Estimates for ideal, clean interfaces

Compound	Functional	Remark	Result
tetragonal ZnSiAs2(110)/tetragonal CuAlSe2(110) interface	estimated r2SCAN+rVV10	-	interface separation energy 1.39 J/m²
tetragonal Nb3B2(100)/NaCl-type NdTe(100) interface	estimated r2SCAN+rVV10	-	interface separation energy 2.27 J/m²
Ni(001) on LaGaO3(120) (orthorhombic perovskite structure)	estimated r2SCAN+rVV10	this method failed a lab check: a work of adhesion's change between two substrates	work of interfacial separation per unit area 1.81 J/m²
InTaO4(−111)/Ce(111) interface	estimated r2SCAN+rVV10	this method failed a lab check: a work of adhesion's change between two substrates	work of interfacial separation per unit area 2.74 J/m²
cubic CoSi2(110)/tetragonal NbPd3(112) interface	estimated r2SCAN+rVV10	-	interface separation energy 3.98 J/m²
chalcopyrite ZnSnSb2(110)/rhombohedral RbHoSe2(10-14) interface	estimated r2SCAN+rVV10	-	interface separation energy 0.44 J/m²
I41/amd WB(001) on Pm-3m ScRh3(100)	estimated r2SCAN+rVV10	-	interface separation energy 5.01 J/m²
Pm-3m MgPd(110) on R-3m SnSb2Te4(0001)	estimated r2SCAN+rVV10	this method failed a lab check: work of separation	interface separation energy 0.98 J/m²
cubic Fe(110)/cubic ZrOS(110) interface	estimated r2SCAN+rVV10	this method failed a lab check: work of separation	interface separation energy 1.98 J/m²
trigonal CaMg2N2(0001)/hexagonal NaO(0001) interface	estimated r2SCAN+rVV10	-	interface separation energy 0.58 J/m²
hexagonal NiSb(10-11)/hexagonal Dy(10-11) interface	estimated r2SCAN+rVV10	-	interface separation energy 3.15 J/m²
cubic ZrRh3(111)/monoclinic NbTe2(10-1) interface	estimated r2SCAN+rVV10	-	interface separation energy 1.83 J/m²
cubic RbI(110)/orthorhombic GeS(001) interface	estimated r2SCAN+rVV10	-	interface separation energy 0.27 J/m²
I41/a NbO2(100) on Fm-3m PbSe(110)	estimated r2SCAN+rVV10	-	interface separation energy 0.48 J/m²
cubic Pd3Sn(111)/fcc Pb(110) interface	estimated r2SCAN+rVV10	-	interface separation energy 1.95 J/m²
orthorhombic Ag2SO4(001)/1:2 ordered perovskite Ba3MgNb2O9(0001) interface	estimated r2SCAN+rVV10	-	interface separation energy 1.19 J/m²